Surrogate-model predictions

formula  method  remark  result
I4/mmm Pa(110) on Fd-3m ZrMo2(110)  ML-estimated r2SCAN+rVV10  -  work of interfacial separation 4.2 J m⁻²
MAX-phase Ti2AlN (0001)/hexagonal YB2 (10-11) interface  ML-estimated r2SCAN+rVV10  -  work of interfacial separation 3.4 J m⁻²
cubic YMg (100)/hexagonal Li3As (10-11) interface  ML-estimated r2SCAN+rVV10  this method failed a lab check: work of separation  work of interfacial separation 1.3 J m⁻²
Pm-3m VRh3(100) on Pm-3m ZrRu(100)  ML-estimated r2SCAN+rVV10  -  work of interfacial separation 4.8 J m⁻²
Pm-3n V3Sn(110) on Pm-3m FeRh(110)  ML-estimated r2SCAN+rVV10  -  work of interfacial separation 4.7 J m⁻²
fcc Rh (111)/tetragonal InBi (001) interface  ML-estimated r2SCAN+rVV10  -  work of interfacial separation 2.3 J m⁻²
bcc Na (100)/rhombohedral RbTbSe2 (0001) interface  ML-estimated r2SCAN+rVV10  this method failed a lab check: work of separation  work of interfacial separation 0.2 J m⁻²
hexagonal Tb (0001)/cubic SrS (100) interface  ML-estimated r2SCAN+rVV10  this method failed a lab check: work of separation  work of interfacial separation 0.8 J m⁻²
hcp Os (0001)/monoclinic Pd7Se2 (001) interface  ML-estimated r2SCAN+rVV10  -  work of interfacial separation 3.3 J m⁻²
WC-type MoP (10-10)/chalcopyrite AgInTe2 (001) interface  ML-estimated r2SCAN+rVV10  this method failed a lab check: work of separation  work of interfacial separation 1 J m⁻²
fluorite-type NiSi2 (111)/L10 NbIr (110) interface  ML-estimated r2SCAN+rVV10  -  work of interfacial separation 3.9 J m⁻²
orthorhombic Mo2C (010)/cubic Rb2PbCl6 (110) interface  ML-estimated r2SCAN+rVV10  this method failed a lab check: work of separation  work of interfacial separation 2 J m⁻²
Im-3m Ta(111) on I4/mmm In(110)  ML-estimated r2SCAN+rVV10  -  work of interfacial separation 3 J m⁻²
Fm-3m Co2MnGe(100) on Cmcm LaRh(111)  ML-estimated r2SCAN+rVV10  -  work of interfacial separation 3.2 J m⁻²
Al3Sc(111) on BN(110) (zinc blende structure)  ML-estimated r2SCAN+rVV10  this method failed its lab check  work of separation (WoS) 1.5 J m⁻²
tetragonal ZrAl3 (101)/rhombohedral Sr2NI (10-14) interface  ML-estimated r2SCAN+rVV10  this method failed a lab check: work of separation  work of interfacial separation 1.3 J m⁻²
V2C (110) (ζ-Fe2N structure)/Ti (0001) interface  ML-estimated r2SCAN+rVV10  this method has passed no lab check, and failed one on pairs that react  work of separation (WoS) 4.9 J m⁻²
hexagonal Tm (10-11)/tetragonal La2O2Te (103) interface  ML-estimated r2SCAN+rVV10  this method failed a lab check: work of separation  work of interfacial separation 1.7 J m⁻²
P21/m Nb2Se3(10-1) on F-43m GaSb(110)  ML-estimated r2SCAN+rVV10  this method failed a lab check: work of separation  work of interfacial separation 0.3 J m⁻²
hexagonal WN (10-10)/cubic CaSe (100) interface  ML-estimated r2SCAN+rVV10  this method failed a lab check: work of separation  work of interfacial separation 0.6 J m⁻²
trigonal MgBe2N2 (10-11)/monoclinic SrAl4O7 (100) interface  ML-estimated r2SCAN+rVV10  -  work of interfacial separation 0.7 J m⁻²
orthorhombic ThS2 (001)/orthorhombic Ag2O3 (110) interface  ML-estimated r2SCAN+rVV10  -  work of interfacial separation 3.3 J m⁻²
cubic GaN (100)/tetragonal Sr2ZnN2 (001) interface  ML-estimated r2SCAN+rVV10  -  work of interfacial separation 2.2 J m⁻²
fcc Co (100)/monoclinic ZrS3 (001) interface  ML-estimated r2SCAN+rVV10  this method failed a lab check: work of separation  work of interfacial separation 2.1 J m⁻²
monoclinic Ni3Sn4 (100)/MAX-phase Ti2GaN (0001) interface  ML-estimated r2SCAN+rVV10  -  work of interfacial separation 4 J m⁻²
Mo-ended SrMoO3 (001) (cubic perovskite structure)/Na (110) interface  ML-estimated r2SCAN+rVV10  this method has passed no lab check, and failed one on pairs that react  work of separation (WoS) 0.9 J m⁻²
hcp Er (0001)/tetragonal V8N (100) interface  ML-estimated r2SCAN+rVV10  -  work of interfacial separation 3.7 J m⁻²
Cmcm Hf3AlN(010) on P-4m2 InGaSb2(100) [zincblende (110)]  ML-estimated r2SCAN+rVV10  this method failed a lab check: work of separation  work of interfacial separation 2.6 J m⁻²
P42/mnm TaO2(110) on P21/c La2Si2O7(001)  ML-estimated r2SCAN+rVV10  this method failed a lab check: work of separation  work of interfacial separation 1.4 J m⁻²
Ti-ended Ti2SC (0001) (211 MAX structure)/Re (0001) interface  ML-estimated r2SCAN+rVV10  this method has passed no lab check, and failed one on pairs that react  work of separation (WoS) 5.1 J m⁻²
tetragonal Zr3Te (110)/cubic TiNiSn (110) interface  ML-estimated r2SCAN+rVV10  this method failed a lab check: work of separation  work of interfacial separation 3.8 J m⁻²
Cmcm TaB(010) on P-3m1 Ni2In3(0001)  ML-estimated r2SCAN+rVV10  -  work of interfacial separation 3.6 J m⁻²